# ML estimates for known or invented materials

With ML-r2SCAN meta-GGA, we obtain for AlGaN2 (000-1) covered by TaCr2 an interfacial energy γ of 1.34 J/m2.